1. KMg$_4$O$_{12}$P$_3$ (Pnnm): ML-r2SCAN bulk modulus B 89 GPa